formula & symmetry & theory & remark & result \\
\hline
tetragonal Sr$_2$FeO$_4$(VO$_4$) & #82 & ML-r2SCAN meta-GGA & - & μ_0M_s 0.017 T \\
monoclinic YAs$_2$(10-2) surface & #14 & ML-r²SCAN+rVV10 & - & half the trace of the surface stress tensor (tensile positive) 1.00 N/m \\
orthorhombic La$_{12}$Ni$_5$Sn & #71 & ML-r2SCAN meta-GGA & - & light transmittance τ$_v$ of a 10 nm layer 26.4 % \\
orthorhombic Cr$_4$SiGeS$_2$ & #46 & ML-r2SCAN meta-GGA & - & ε″ (interband, 2 eV) 16.6 \\
triclinic Na$_3$BiO$_3$ & #2 & ML-r2SCAN meta-GGA & - & electron DOS effective mass 3.2 m_e \\
hexagonal Cd$_2$InGaO$_5$ & #194 & ML-r2SCAN meta-GGA & - & predicted slope of the minimum direct gap vs. ln(V/V$_0$) -2.82 eV \\
YFeO$_3$(001) (Pnma) contacted by Sc$_3$InN(110) (Pm-3m) & - & ML-r²SCAN+rVV10 with HSE06 band edges & this method failed a lab check & Schottky barrier Φ$_p$ 2.83 eV \\
monoclinic YPaSe$_4$ & #12 & ML-r²SCAN+rVV10 shifted to the HSE06 gap & - & real part of the complex refractive index at 589 nm 2.97 \\
C2H4CuN8O2 & P-1 & ML-r²SCAN+rVV10 shifted to the HSE06 gap & - & direct optical absorption onset E$_{onset}$ at 1 μm⁻¹ 3.97 eV \\
HfGe2Zn & I-4m2 & ML-r2SCAN meta-GGA & - & ε″ (interband, 5 eV) 13.2 \\
glassy Si-Ca-P-O (cation ratio Si:Ca:P = 70:22:8) & - & ML-r²SCAN+rVV10 & a learned potential made the glass & average number of nearest neighbors per cation 4.41 \\
tetragonal Sr$_4$SbPO & #107 & ML-r²SCAN+rVV10 & - & predicted smallest valence-to-conduction band separation at the same k-point 1.54 eV \\
hexagonal La$_3$NiInS$_7$ & #173 & ML-r²SCAN and HSE06 & - & infrared intensity sum 5154 km/mol \\
cubic Co$_3$As & #225 & ML-r²SCAN+rVV10 & - & Poisson ratio (ν) 0.349 \\
Ce2Rh4ZnGa3 & P-4m2 & ML-r2SCAN meta-GGA & - & best-axis ρλ 16.0 ×10⁻¹⁶ Ω m² \\
orthorhombic Al$_{12}$V$_4$Cr$_2$Ni$_3$ & #55 & ML-r2SCAN meta-GGA & - & solar-weighted absorptance of an optically thick sample 45.0 % \\